# Neural-network predictions for known or invented materials

Tl2AgCuSe4 in I-4; ML-r2SCAN+rVV10; spin polarization of the density of states at the Fermi level: 16 %